Learned estimates of DFT results for possibly hypothetical materials (not first-principles results)

When amorphous Si51Sr49 oxynitride with 30% N is calculated with ML-r²SCAN with HSE06's shift (remark: a learned potential made the glass; this method failed a lab check), the estimated E_Tauc is 4.45 eV. When melt-quenched amorphous gallium silicon germanium oxide (Ga0.51Si0.25Ge0.24O1.745) is calculated with ML-r²SCAN with HSE06's shift (remark: a learned potential made the glass; this method failed a lab check), the estimated E_Tauc is 4.16 eV. When melt-quenched amorphous Te-In (9 at.% In, balance Te) is calculated with ML-r²SCAN with HSE06's shift (remark: a learned potential made the glass; this method failed a lab check), the estimated E_Tauc is 0.54 eV. We ran ML-r²SCAN with HSE06's shift on melt-quenched amorphous La-Se-As (38 at.% Se and 4 at.% As, balance La) (remark: a learned potential made the glass; this method failed a lab check) and found that its estimated E_Tauc is 2.45 eV. We ran ML-r²SCAN with HSE06's shift on melt-quenched amorphous Te-Fe (16 at.% Fe, balance Te) (remark: a learned potential made the glass; this method failed a lab check) and found that its estimated E_Tauc is 0.70 eV. When melt-quenched amorphous HfAlZrON (17.2 at.% Hf, 13.2 at.% Al, 9.6 at.% Zr, 33 at.% O and 27 at.% N) is calculated with ML-r²SCAN with HSE06's shift (remark: a learned potential made the glass; this method failed a lab check), the estimated E_Tauc is 3.44 eV. We ran ML-r²SCAN with HSE06's shift on melt-quenched amorphous zinc boron silicon oxide (Zn0.49B0.44Si0.07O1.29) (remark: a learned potential made the glass; this method failed a lab check) and found that its estimated E_Tauc is 4.30 eV. When amorphous Al61Zr28Ti11 oxide is calculated with ML-r²SCAN with HSE06's shift (remark: a learned potential made the glass; this method failed a lab check), the estimated E_Tauc is 4.44 eV. When amorphous Ta oxynitride with 82% N is calculated with ML-r²SCAN with HSE06's shift (remark: a learned potential made the glass; this method failed a lab check), the estimated E_Tauc is 3.00 eV. We ran ML-r²SCAN with HSE06's shift on amorphous Hf68Zr32 oxynitride with 29% N (remark: a learned potential made the glass; this method failed a lab check) and found that its estimated E_Tauc is 3.52 eV. When amorphous Ti25Se53Te22 is calculated with ML-r²SCAN with HSE06's shift (remark: a learned potential made the glass; this method failed a lab check), the estimated E_Tauc is 1.23 eV. We ran ML-r²SCAN with HSE06's shift on melt-quenched amorphous aluminum yttrium hafnium oxide (Al0.48Y0.29Hf0.23O1.615) (remark: a learned potential made the glass; this method failed a lab check) and found that its estimated E_Tauc is 5.78 eV. When amorphous Al₂O₃–SrO–HfO₂ (53.8 mol% Al₂O₃, 26.2 mol% SrO, 20 mol% HfO₂) is calculated with ML-r²SCAN with HSE06's shift (remark: a learned potential made the glass; this method failed a lab check), the estimated E_Tauc is 5.75 eV. When amorphous K64Hf36 oxide is calculated with ML-r²SCAN with HSE06's shift (remark: a learned potential made the glass; this method failed a lab check), the estimated E_Tauc is 4.41 eV. When amorphous Zn12As79Bi9 is calculated with ML-r²SCAN with HSE06's shift (remark: a learned potential made the glass; this method failed a lab check), the estimated E_Tauc is 0.83 eV. We ran ML-r²SCAN with HSE06's shift on melt-quenched amorphous titanium silicon niobium oxide (Ti0.55Si0.37Nb0.08O2.04) (remark: a learned potential made the glass; this method failed a lab check) and found that its estimated E_Tauc is 4.34 eV.